Within ML-DFT-r2SCAN, OsCu5Al6 (Cmmm) is found to have a plasma frequency of 4.68 eV.
Pd (110)/1L-BiOBr was studied in ML-r²SCAN+rVV10, where its work of separation without relaxation equals 0.84 J m⁻².
Within ML-r²SCAN with HSE06 band edges, the point defect C_O in barium zinc molybdenum oxide Ba₂ZnMoO₆ (Fm3̄m, no. 225) (remark: further charges may be stable) is found to have a trap level E_t − E_v (+1/0) of 2.82 eV.
Within ML-DFT-r2SCAN, the V-Zn-Ga-Ru compound V₇Zn₄Ga₇Ru₄ (Cmmm, no. 65) is found to have an estimated bandgap of 0.00 eV.
the nickel palladium sulfide NiPd₃S₄ (P4₂/m, no. 84) was studied in ML-DFT-r2SCAN, where its B_0 equals 121 GPa.
Within ML-DFT-r2SCAN, the point defect v_O⁰ in thallium molybdenum oxide Tl₂MoO₆ (P1̄, no. 2) (O-rich conditions) is found to have an energy of formation of 1.20 eV.
ScTe₃PdPt (I4mm, no. 107) was studied in ML-DFT-r2SCAN, where its modulus of rigidity (G) equals 23.8 GPa.
Within ML-DFT-HSE06, BaInGe₂S₆ (C2/c, no. 15) is found to have an estimated bandgap of 0.00 eV.
Within ML-r²SCAN+rVV10, quasi-harmonic to first order, YVSiO5 (P4/m) is found to have a direction-averaged linear expansion coefficient α_L(300 K) computed with the r2SCAN functional of 6.3 ×10⁻⁶ K⁻¹.
Within ML-r²SCAN and r²SCAN+rVV10, HfSiSn₂O₈ (P4₂/mnm, no. 136) is found to have an electronic dielectric constant of 4.00.
crystalline Ir3Zn on amorphous Al2O3 with 2 O/nm² between them was studied in ML-DFT-r2SCAN (remark: a learned potential made the glass), where its ideal work of separation with unrelaxed surfaces equals 1.48 J m⁻².
Within ML-DFT-r2SCAN, the lead yttrium oxide PbY₄O₆ (Cmcm, no. 63) is found to have a modulus of rigidity (G) of 55 GPa.
the scandium platinum phosphide Sc₃PtP (Cmcm, no. 63) was studied in ML-DFT-r2SCAN, where its formation energy per atom equals -1.24 eV per atom.
the Zr-Pt-Bi compound Zr₄PtBi (P4/mmm, no. 123) was studied in ML-DFT-r2SCAN, where its plasma frequency equals 3.51 eV.
Within ML-r²SCAN and r²SCAN+rVV10, ordered As₂Se₀.₇₅S₂.₂₅ (P1̄, no. 2) is found to have an ε(0) of 14.4.
amorphous La0.8Ga0.2O1.5 on Si was studied in ML-r²SCAN with hybrid band edges (remark: a learned potential made the glass; this method failed a lab check), where its conduction band lineup (La₀.₈Ga₀.₂O₁.₅ measured from Si) equals 1.75 eV.
Within ML-DFT-r2SCAN, W3La on amorphous Al2O3 (remark: a learned potential made the glass) is found to have an ideal work of separation with unrelaxed surfaces of 2.34 J m⁻².
The (210) facet of zirconium silicide Zr₃Si (P4₂/n, no. 86) was studied in ML-DFT-r2SCAN, where its work function Φ equals 3.61 eV.
TlGdTeS (R3m, no. 160) was studied in ML-r²SCAN+rVV10, where its effective mass of electrons equals 1.48 mₑ.
The (130) facet of titanium molybdenum carbide Ti₃MoC₃ (Cmcm, no. 63) was studied in ML-DFT-r2SCAN, where its surface energy γ equals 1.99 J m⁻².
the Sr-Sc-Ir-Ni compound Sr₂ScIrNi₆ (C2/m, no. 12) was studied in ML-DFT-r2SCAN, where its plasma frequency equals 2.24 eV.
Within ML-DFT-r2SCAN, LiAl₂AgSn₂S₈ (P1̄, no. 2) is found to have an ε(0) of 9.6.
Within ML-DFT-r2SCAN, a MgSbNOF₆(110) slab (Ima2, no. 46) is found to have a valence band maximum below the vacuum level of 8.84 eV.
LiIrSn5 (P4/mmm) was studied in ML-DFT-r2SCAN, where its plasma frequency equals 4.61 eV.
the In₀.₀₆₂₅Al₀.₉₃₇₅Sb–AlAs₀.₀₆₂₅Sb₀.₉₃₇₅ heterointerface, (001) orientation, at the in-plane lattice constant of GaSb was studied in ML-HSE06 with spin–orbit coupling (remark: this method failed a lab check), where its valence band lineup (In₀.₀₆₂₅Al₀.₉₃₇₅Sb measured from AlAs₀.₀₆₂₅Sb₀.₉₃₇₅) equals 0.10 eV.
Within ML-DFT-r2SCAN, the point defect v_Ca⁰ in Ca₆Bi₂AsP (P2₁/c, no. 14) (Ca-rich conditions) is found to have an energy of formation of 3.66 eV.
Within ML-DFT-r2SCAN, InBiO4 (P2/c) is found to have an ε(0) of 16.1.
a crystalline W₃Au gate electrode on a-HfSiO₄ was studied in ML-DFT-r2SCAN (remark: a learned potential made the glass), where its ideal work of separation with unrelaxed surfaces equals 1.62 J m⁻².
Within ML-r²SCAN+rVV10, C₁₀H₁₄LiIS₂ (C2/m, no. 12) is found to have an effective mass of a hole (m*_h) of 5.9 mₑ.
Within ML-r²SCAN+rVV10 with HSE06 band edges, the orthorhombic CoAsS (120)/tetragonal CuInS₂ (101) heterointerface is found to have a valence band lineup (CoAsS measured from CuInS₂) of -0.25 eV.
Within ML-DFT-r2SCAN, the zirconium indium boride Zr₄InB₆ (Cmmm, no. 65) is found to have an intrinsic resistivity at 300 K of 21.4 uOhm cm.
Within ML-r²SCAN+rVV10, P6/mmm YCu5(11-21) on P4/nmm NaMgAs(101) (remark: this method failed a lab check) is found to have a work per unit area to separate the interface into two free surfaces of 1.22 J m⁻².